Output of a DFT surrogate for known or invented materials (not first-principles results).

amorphous Si67Pr33 oxide was studied in ML-r2SCAN+rVV10 (remark: a learned potential made the glass), where its formation energy E_f equals -3.24 eV/atom.
Hf2Si2SnGeTe10 (P-1) was studied in ML-r2SCAN+rVV10, where its average LTC at 300 K excluding isotope scattering, from r2SCAN Boltzmann transport calculations equals 1.21 W/m·K.
Cr3Fe8Re (P3m1) was studied in ML-r2SCAN, where its ΔEf equals 0.18 eV/atom.
Within ML-r2SCAN, V3GeB (Pbcn) is found to have an electrical resistivity at 300 K of 59 μΩ·cm.